Estimated by a model fitted to DFT

surrogate r2SCAN+rVV10 gives P42/mnm MgSb2O6(100) on Fm-3m NaH(100) an interfacial work of separation of 0.58 J/m². surrogate r2SCAN+rVV10 gives P-6m2 NbN(10-11) on P4/nmm CaHI(001) (remark: this method failed a lab check: work of separation) an interfacial work of separation of 0.79 J/m². surrogate r2SCAN+rVV10 predicts that I4/mmm CaO2(001) on Pm-3m CsPbF3(100) has an interfacial work of separation of 0.66 J/m². surrogate r2SCAN+rVV10 predicts that R-3m KSmS2(10-14) on F-43m CuI(110) has an interfacial work of separation of 0.58 J/m².